ML-r2SCAN+rVV10 predicts that orthorhombic TiBeN₂ (Pmc2₁) has a ΔH_f of -1.5 eV per atom.
ML-r2SCAN+rVV10 predicts that monolayer Sb2Te3 on TiN(100) has an unrelaxed work of adhesion of 0.7 J m-2.
an ML model of a learned potential predicts that amorphous Ge₀.₁₉Si₀.₀₈Sb₀.₃₂Se₀.₄₁ has a dens. of 4.8 g cm⁻³.
ML-DFT-r2SCAN predicts that tetragonal IrTaTi₂ (P4/mmm) has an unscreened plasma frequency of 4.8 eV.
ML-r2SCAN+U predicts that monoclinic Ni₂Rb₂PoO₆ (C2/m) has a predicted electronic band gap of 1.6 eV.
ML-r2SCAN+rVV10 with HSE06 band edges predicts that single-layer PbI₂ on an In(001) electrode (remark: this method failed a lab check) has a Schottky barrier height for electrons of -0.2 eV.
ML-r2SCAN with HSE06 band edges gives the TiIr/3C-SiC(110) interface (remark: this method failed a lab check) a Schottky barrier height for electrons of 0.5 eV.
ML-DFT-HSE06 gives orthorhombic SnTl₄I₆ (Pbam) a predicted electronic band gap of 2.5 eV.
ML-DFT-HSE06 predicts that amorphous Al48Si39Y13 oxide (remark: a learned potential made the glass) has a predicted energy gap including band tails of 5.6 eV.
ML-r2SCAN+rVV10 gives monoclinic tristrontium aluminate (P2₁) a G-modulus of 41 GPa.
ML-DFT-r2SCAN gives the monoclinic MgBaNa₂I₆(001) surface (Pc) a surface energy per unit area of 0.2 J m-2.
ML-r2SCAN with HSE06 band edges predicts that a V_O center in cubic In₃GdO₆ (Ia3̄) (in the growth that favours it most) (remark: further charges may be stable) has a formation energy ΔE_f with the Fermi level at the center of the bandgap of -0.5 eV.
ML-DFT-HSE06 predicts that monoclinic C₁₃H₁₁YNO₄ (Cc) has a predicted electronic band gap of 3.8 eV.
ML-r2SCAN+rVV10 gives amorphous Mg₀.₂₅Nb₀.₂₄Ag₀.₀₄Te₀.₄₇ (remark: a learned potential made the glass) a dens. of 5.3 g cm⁻³.
ML-DFT-r2SCAN predicts that a dilute solid solution of iron in cubic cobalt metal (Fm3̄m) has a solution energy E_sol (elemental solute reference) of 0.1 eV.
ML-DFT-r2SCAN gives the tetragonal AlYb₂SbO₆(101) surface (I4/m) a surface energy per unit area of 1.1 J m-2.